Q: What does ML-r2SCAN give for Zr2Pd2In [P4/mbm]?
A: The absorptive part of the interband relative permittivity at 1.5 eV is 25.6.

Task: estimate the ML-r2SCAN result for Ta2PtAl3 [R-3m].
Answer: absorptive part of the interband relative permittivity at 1.5 eV 23.9

Task: estimate the ML-r2SCAN+rVV10 result for Ba2PdPt3In4 [P-4m2].
Answer: absorptive part of the interband relative permittivity at 1.5 eV 20.5

Q: What does ML-r2SCAN give for Ba8AgIn2 [C2/m]?
A: The absorptive part of the interband relative permittivity at 1.5 eV is 18.2.

Task: estimate the ML-r2SCAN result for ScSeTe [I4/mmm].
Answer: absorptive part of the interband relative permittivity at 1.5 eV 3.35

Task: estimate the ML-r2SCAN result for Ta2V3W6 [C2/m].
Answer: absorptive part of the interband relative permittivity at 1.5 eV 29.4

Task: estimate the ML-r2SCAN+rVV10 result for Ba3SrIn9Ag2Bi5 [Pmmn].
Answer: absorptive part of the interband relative permittivity at 1.5 eV 29.7

Task: estimate the ML-r2SCAN result for Sc3Ir2CuZnAl2 [Amm2].
Answer: absorptive part of the interband relative permittivity at 1.5 eV 23.3

Q: What does ML-r2SCAN give for ordered Sc0.75In0.25N3 [P4/mmm]?
A: The absorptive part of the interband relative permittivity at 1.5 eV is 8.4.

Task: estimate the ML-r2SCAN result for Na2Mn3Zn27Ga6 [C2/m].
Answer: absorptive part of the interband relative permittivity at 1.5 eV 47.3

Task: estimate the ML-r2SCAN result for SrRhZn2Y [P4/mmm].
Answer: absorptive part of the interband relative permittivity at 1.5 eV 11.5

Task: estimate the ML-r2SCAN result for Sc2ZrTaOs4 [P4/mmm].
Answer: absorptive part of the interband relative permittivity at 1.5 eV 20.2

Task: estimate the ML-r2SCAN result for Sr2YRh4Sn3 [P-4m2].
Answer: absorptive part of the interband relative permittivity at 1.5 eV 17.7

Task: estimate the ML-r2SCAN result for Cd3Si4Pt24 [P4/mmm].
Answer: absorptive part of the interband relative permittivity at 1.5 eV 35.2

Q: What does ML-r2SCAN give for Sr3Co2Zn4 [C2/m]?
A: The absorptive part of the interband relative permittivity at 1.5 eV is 21.7.

Task: estimate the ML-r2SCAN result for Hf3NbZn8 [R3m].
Answer: absorptive part of the interband relative permittivity at 1.5 eV 27.5